tetragonal ZrS(001) on a rhombohedral RbSmS2(0001) substrate, fit 2
functional: ML-r2SCAN+rVV10 with HSE06 band edges
remark: this method failed a lab check; 4f levels left out
n-type Schottky barrier: 2.82 eV

tetragonal TiAl(101) on a cubic CaSe(100) substrate
functional: ML-r2SCAN+rVV10 with HSE06 band edges
remark: this method failed a lab check
n-type Schottky barrier: 0.56 eV

orthorhombic TiGe2(010) on a SiO2(101) (P4_12_12) substrate
functional: ML-r2SCAN+rVV10 with HSE06 band edges
remark: this method failed a lab check
n-type Schottky barrier: 2.98 eV

hexagonal Pd2Si(10-10) on a tetragonal ZnGeP2(101) substrate
functional: ML-r2SCAN+rVV10 with HSE06 band edges
remark: this method failed a lab check
n-type Schottky barrier: 1.22 eV

P63/mmc Nb2AlC(0001) on P42/mnm SnO2(100), fit 2
functional: ML-r2SCAN+rVV10 with HSE06 band edges
remark: this method failed a lab check
n-type Schottky barrier: -0.52 eV

hexagonal C(0001) on a tetragonal SnO2(101) substrate
functional: ML-r2SCAN+rVV10 with HSE06 band edges
remark: this method failed a lab check
n-type Schottky barrier: -0.09 eV

orthorhombic Zr3AlN(001) on a rhombohedral Y6WO12(01-12) substrate
functional: ML-r2SCAN+rVV10 with HSE06 band edges
remark: this method failed a lab check
n-type Schottky barrier: 0.33 eV

R-3m Ti8C5(01-12) on Pbam PbZrO3(001)
functional: ML-r2SCAN+rVV10 with HSE06 band edges
remark: this method failed a lab check
n-type Schottky barrier: 0.41 eV